Compound  Functional  Remark  ΦBn [eV]
1L MoSSe (Se side down) contacted by Y(0001)  ML-r²SCAN+rVV10 with HSE06 band edges  this method failed a lab check  0.63
monolayer α-In2Se3 (octahedral In down) on NbN(100)  ML-r²SCAN+rVV10 with HSE06 band edges  this method failed a lab check  -0.41
1L SnSe contacted by As(01-12)  ML-r²SCAN+rVV10 with HSE06 band edges  this method failed a lab check  1.02
1L α-In₂Se₃ (tetrahedral In down) contacted by IrTe₂  ML-r²SCAN+rVV10 with HSE06 band edges  this method failed a lab check  0.96
1L arsenene contacted by TaSe₂  ML-r²SCAN+rVV10 with HSE06 band edges  this method failed a lab check  1.68
1L GeS contacted by Co(0001)  ML-r²SCAN+rVV10 with HSE06 band edges  this method failed a lab check  1.02
1L GeS contacted by Ag(110)  ML-r²SCAN+rVV10 with HSE06 band edges  this method failed a lab check  0.79
1L SnSe contacted by Cr(110)  ML-r²SCAN+rVV10 with HSE06 band edges  this method failed a lab check  0.78